# Machine-learning estimates for possibly hypothetical materials (not first-principles results)

Within ML-r2SCAN+rVV10, the (001) surface of Al5As4P (P21) is found to have an ionisation energy of 5.8 eV.

The (105) surface of Ba3Cd2La2P2O5 (I4/mmm) was studied in ML-DFT-r2SCAN, where its ionisation energy equals 2.6 eV.

the (110) Li2BaSiS4 surface (I-42m) was studied in ML-DFT-r2SCAN, where its ionisation energy equals 5.0 eV.

Within ML-DFT-r2SCAN, the (11-1) surface of PbBi4S7 (Cm) is found to have an ionisation energy of 5.4 eV.

the (001) KTlSe surface (Pnma) was studied in ML-DFT-PBEsol, where its ionisation energy equals 3.7 eV.

The (001) surface of Zn2SnHgTe3S (P21) was studied in ML-r2SCAN+rVV10, where its ionisation energy equals 5.2 eV.

Within ML-DFT-r2SCAN, the (10-2) YGeS3 surface (P21/c) is found to have an ionisation energy of 5.9 eV.

The (110) surface of CeSiC2 (I-42d) was studied in ML-DFT-r2SCAN, where its ionisation energy equals 3.6 eV.

Within ML-DFT-r2SCAN, the (110) surface of CaFeOSe (Cmc21) is found to have an ionisation energy of 3.9 eV.

Within ML-DFT-r2SCAN, the (010) TmRbW2O8 surface (P2/c) (remark: 4f levels left out) is found to have an ionisation energy of 6.4 eV.

the (001) LiCaMgSbO surface (Pmmm) was studied in ML-r2SCAN+rVV10, where its ionisation energy equals 3.3 eV.

the (11-1) Hf3O3N2 surface (C2/c) was studied in ML-DFT-r2SCAN, where its ionisation energy equals 5.6 eV.